Predictions of a model fitted to DFT for materials that may not exist (not simulated directly):

With ML-r2SCAN, we obtain for the (100) surface of Al4Ge2As2O15 (Cmc21) an E<sub>vac</sub> − E<sub>VBM</sub> of 7.91 eV.
With ML-r2SCAN+U, we obtain for the V<sub>2</sub>SrO<sub>5</sub> (101) surface (Pmmn) an E<sub>vac</sub> − E<sub>VBM</sub> of 4.30 eV.
With ML-r2SCAN+U+rVV10, we obtain for the TiURbO<sub>5</sub> (11-1) surface (C2/c) an E<sub>vac</sub> − E<sub>VBM</sub> of 4.14 eV.
With ML-r2SCAN, we obtain for the (010) surface of Sc6Ge2Se2S9 (P1) an E<sub>vac</sub> − E<sub>VBM</sub> of 5.47 eV.
Calculations on the (100) surface of K2YReO6 (Fm-3m) with ML-r2SCAN yield an E<sub>vac</sub> − E<sub>VBM</sub> of 4.28 eV.
Calculations on the (0001) surface of Bi2CaSe2S2 (R-3m) with ML-r2SCAN+D4 yield an E<sub>vac</sub> − E<sub>VBM</sub> of 6.37 eV.
With ML-r2SCAN, we obtain for the Cd<sub>2</sub>Li<sub>4</sub>P<sub>2</sub>Se (10-11) surface (P-3m1) an E<sub>vac</sub> − E<sub>VBM</sub> of 3.84 eV.
With ML-r2SCAN, we obtain for the Ca<sub>2</sub>NH<sub>2</sub>F<sub>3</sub> (100) surface (Pmn2<sub>1</sub>) an E<sub>vac</sub> − E<sub>VBM</sub> of 5.11 eV.
Calculations on the (10-2) surface of Y2Si2O7 (P-1) with ML-r2SCAN yield an E<sub>vac</sub> − E<sub>VBM</sub> of 6.83 eV.
Calculations on the PtHfSe<sub>3</sub> (0001) surface (R-3) with ML-r2SCAN+U yield an E<sub>vac</sub> − E<sub>VBM</sub> of 5.86 eV.
With ML-r2SCAN, we obtain for the (110) surface of Zn2WO4 (C2/c) an E<sub>vac</sub> − E<sub>VBM</sub> of 5.74 eV.
With ML-r2SCAN+rVV10, we obtain for the Ga<sub>4</sub>NdNaS<sub>8</sub> (012) surface (Fddd) (remark: 4f levels left out) an E<sub>vac</sub> − E<sub>VBM</sub> of 5.88 eV.
Calculations on the ZrBa<sub>2</sub>Se<sub>2</sub>S<sub>2</sub> (101) surface (Pnma) with ML-r2SCAN yield an E<sub>vac</sub> − E<sub>VBM</sub> of 4.90 eV.
With ML-r2SCAN, we obtain for the (102) surface of MgInSiN3 (P21) an E<sub>vac</sub> − E<sub>VBM</sub> of 4.81 eV.
Calculations on the CuCa<sub>2</sub>O<sub>2</sub>Cl (10-14) surface (R-3m) with ML-r2SCAN+rVV10 yield an E<sub>vac</sub> − E<sub>VBM</sub> of 4.33 eV.
With ML-r2SCAN+rVV10, we obtain for the Nb<sub>3</sub>TlO<sub>6</sub> (0001) surface (R-3) an E<sub>vac</sub> − E<sub>VBM</sub> of 4.07 eV.
Calculations on the Zn<sub>2</sub>MgO<sub>3</sub> (01-12) surface (P-3m1) with ML-r2SCAN yield an E<sub>vac</sub> − E<sub>VBM</sub> of 5.28 eV.
Calculations on the ULaO<sub>4</sub> (112) surface (I4<sub>1</sub>/amd) with ML-r2SCAN yield an E<sub>vac</sub> − E<sub>VBM</sub> of 3.80 eV.
Calculations on the Rb<sub>6</sub>P<sub>2</sub>TeSe<sub>3</sub>S<sub>4</sub> (011) surface (P2<sub>1</sub>/m) with ML-r2SCAN yield an E<sub>vac</sub> − E<sub>VBM</sub> of 4.34 eV.
Calculations on the (311) facet of aluminum phosphate (AlPO<sub>4</sub>) (Cm) with ML-r2SCAN yield an E<sub>vac</sub> − E<sub>VBM</sub> of 7.87 eV.
With ML-r2SCAN+rVV10, we obtain for the (10-11) surface of BaGa2O4 (P-31m) an E<sub>vac</sub> − E<sub>VBM</sub> of 5.37 eV.
With ML-r2SCAN+D4, we obtain for the TiHfMg<sub>2</sub>N<sub>4</sub> (101) surface (P2/m) an E<sub>vac</sub> − E<sub>VBM</sub> of 4.33 eV.
Calculations on the (021) surface of ZnAl2SeS3 (P1) with ML-r2SCAN yield an E<sub>vac</sub> − E<sub>VBM</sub> of 6.38 eV.
Calculations on the Hf<sub>3</sub>O<sub>4</sub>NF (010) surface (Amm2) with ML-r2SCAN yield an E<sub>vac</sub> − E<sub>VBM</sub> of 6.89 eV.
Calculations on the (10-11) facet of erbium oxyselenide (Er<sub>2</sub>O<sub>2</sub>Se) (P-3m1) with ML-r2SCAN+rVV10 (remark: 4f levels left out) yield an E<sub>vac</sub> − E<sub>VBM</sub> of 5.05 eV.
With ML-r2SCAN, we obtain for the (001) facet of lisitsynite (KSi<sub>2</sub>BO<sub>6</sub>) an E<sub>vac</sub> − E<sub>VBM</sub> of 6.19 eV.
With ML-r2SCAN+rVV10, we obtain for the B<sub>5</sub>P<sub>3</sub>Se<sub>3</sub> (010) surface (Cc) an E<sub>vac</sub> − E<sub>VBM</sub> of 5.44 eV.
With ML-r2SCAN+rVV10, we obtain for the Cr<sub>4</sub>Y<sub>2</sub>O<sub>8</sub>Te (001) surface (P4/mmm) an E<sub>vac</sub> − E<sub>VBM</sub> of 5.25 eV.
Calculations on the Na<sub>7</sub>PO<sub>6</sub> (113) surface (P4<sub>2</sub>/nnm) with ML-r2SCAN yield an E<sub>vac</sub> − E<sub>VBM</sub> of 2.60 eV.
Calculations on the Bi<sub>2</sub>RbSbO<sub>6</sub> (100) surface (Pa-3) with ML-r2SCAN yield an E<sub>vac</sub> − E<sub>VBM</sub> of 4.96 eV.
With ML-r2SCAN, we obtain for the (310) surface of SrMgClF3 (Cmc21) an E<sub>vac</sub> − E<sub>VBM</sub> of 7.04 eV.
With ML-r2SCAN, we obtain for the (110) surface of AgTa2SbO4(TeO3)2 (P-1) an E<sub>vac</sub> − E<sub>VBM</sub> of 5.88 eV.